# Machine-learning estimates for possibly hypothetical materials

When amorphous Si79Ti13B8 oxide is calculated with ML-r²SCAN (remark: a learned potential made the glass), the static dielectric constant is 4.42. We ran ML-r²SCAN on amorphous Sb91Te9 oxynitride with 65% N (remark: a learned potential made the glass) and found that its static dielectric constant is 25.2. We ran ML-r²SCAN on amorphous Nb0.49La0.45Sc0.06Ox (remark: a learned potential made the glass) and found that its static dielectric constant is 22.8. We ran ML-r²SCAN on amorphous P37Zr31Ba18Hf14 oxide (remark: a learned potential made the glass) and found that its static dielectric constant is 11.9. When amorphous Zn0.4Zr0.36Al0.24Ox is calculated with ML-r²SCAN (remark: a learned potential made the glass), the static dielectric constant is 16.3. We ran ML-r²SCAN on amorphous Hf–Sc–Se (31 at.% Hf, 24 at.% Sc and 45 at.% Se) (remark: a learned potential made the glass) and found that its static dielectric constant is 18.5. When amorphous Ga46Ag54 is calculated with ML-r²SCAN (remark: a learned potential made the glass), the static dielectric constant is 19.1. When amorphous Zr41Ca32B27 oxynitride with 34% N is calculated with ML-r²SCAN (remark: a learned potential made the glass), the static dielectric constant is 16.7.